Q: What does ML-r²SCAN+rVV10 give for Fr₂AgBiBr₆ in #7 (remark: without LO-TO splitting)?
A: The highest phonon wavenumber at q = 0 (without LO–TO splitting) is 174 cm⁻¹.

Q: What does ML-hybrid DFT (HSE06) give for CaGeP₂Ru₂ in #12?
A: The predicted band-gap energy is 0.00 eV.

Q: What does ML-DFT (r2SCAN) give for Sr₂Pt₄CuAl₃ in #115?
A: The G is 29.5 GPa.

Q: What does ML-DFT (r2SCAN) give for a (100)-oriented MgP₂ surface in #33?
A: The valence band maximum below the vacuum level is 4.62 eV.

Task: estimate the ML-DFT-PBEsol result for Os₃Pd in #160.
Answer: G 174 GPa

Task: estimate the ML-DFT (r2SCAN) result for amorphous phosphorus silicon oxide (P₀.₆₇Si₀.₃₃O₂.₃₃₅) (remark: a learned potential made the glass).
Answer: ε(0) 4.61

Q: What does ML-r²SCAN+U+rVV10 give for K₂PbCaBr₆ in #148?
A: The electron effective mass is 0.98 m₀.

Task: estimate the ML-r²SCAN with HSE06 band edges result for magnesium replacing gallium in ordered Ga₀.₅Al₀.₅F₃ in #148 (growth conditions most conducive to defect formation) (remark: further charges may be stable).
Answer: ΔH_f (E_F = E_VBM + E_g/2) -0.46 eV

Task: estimate the ML-r²SCAN+rVV10 result for Ba₁₂CoZr₁₀TaO₃₆ in #2.
Answer: formation energy -3.52 eV atom⁻¹

Q: What does ML-DFT (r2SCAN) give for a (201)-oriented LuMn₄Ge₂ surface in #136?
A: The E_vac − E_F is 4.08 eV.

Q: What does ML-r²SCAN+U give for Ni2MoO5 in Pbam?
A: The predicted band-gap energy is 1.49 eV.

Task: estimate the ML-r²SCAN+rVV10 result for UO₂(H₂TeO₄)₂·H₂O in #15.
Answer: G 19.7 GPa

Q: What does ML-DFT (r2SCAN) give for SbHfS in #129?
A: The Drude plasma energy ħΩ_p is 4.90 eV.

Q: What does ML-RPBE give for a (10-10)-oriented rubidium chloride surface in #186?
A: The RPBE-calculated hydrogen adsorption energy ΔE_H* is 1.83 eV.

Task: estimate the ML-DFT (r2SCAN) result for AgGa₃P₂Se₂ in #115 (T = 300 K).
Answer: isotope-pure lattice thermal conductivity (LTC) 2.35 W m⁻¹ K⁻¹

Q: What does ML-r²SCAN and r²SCAN+rVV10 give for InZnS3 in P-31m?
A: The high-frequency dielectric constant is 6.65.

Task: estimate the ML-r²SCAN+rVV10 result for Hf(0001) on LaAlO3(11−20) (rhombohedral perovskite structure) (remark: this method failed a lab check).
Answer: interfacial cleavage energy 2.14 J/m2

Q: What does ML-DFT (r2SCAN) give for a (113)-oriented Ta₂Ni₃Ru₃ surface in #47?
A: The E_vac − E_F is 4.84 eV.

Task: estimate the ML-r²SCAN+rVV10 with HSE06 band edges result for the tetragonal Pb₂ZrTiO₆(100) [perovskite (110)]/rosiaite-type PbSb₂O₆(10-12) heterojunction.
Answer: VBM of the film relative to the substrate 0.25 eV

Q: What does ML-DFT (r2SCAN) give for a (231)-oriented TiTc₄ surface in #87?
A: The E_vac − E_F is 4.24 eV.

Task: estimate the ML-DFT (r2SCAN) result for Ir3Tc on amorphous HfO2 (remark: a learned potential made the glass; this method failed a lab check).
Answer: effective work function (EWF) 4.59 eV

Task: estimate the ML-hybrid DFT (HSE06) result for lithium hexafluoroaluminate in #146.
Answer: high-frequency dielectric constant 1.93

Task: estimate the ML-r²SCAN on a learned potential's paths result for v_S migration in La₃YS₆ in #148 (ion charge: -2, path: the easiest).
Answer: migration barrier 1.00 eV

Task: estimate the ML-r²SCAN+rVV10 result for amorphous Zn-In-Al-O (cation ratio Zn:In:Al = 89:8:3) (remark: a learned potential made the glass).
Answer: ΔE_form -1.61 eV atom⁻¹